Estimated by a model fitted to DFT

Calculations on orthorhombic La₂TiO₅ (001) covered by cubic ZrMo₂ (110) with ML-predicted r2SCAN+rVV10 (remark: this method failed a lab check: work of separation) yield an ideal work of separation (W_sep) of 2.4 J/m2.
Calculations on rutile IrO₂ (100) covered by monoclinic Ta₆S (001) with ML-predicted r2SCAN+rVV10 yield an ideal work of separation (W_sep) of 6.05 J/m2.
With ML-predicted r2SCAN+rVV10, we obtain for orthorhombic HfSi₂ (010) covered by orthorhombic Ir₂Si (010) an ideal work of separation (W_sep) of 4.76 J/m2.
With ML-predicted r2SCAN+rVV10, we obtain for perovskite NdScO₃ (001) covered by fluorite ThO₂ (110) an ideal work of separation (W_sep) of 1.69 J/m2.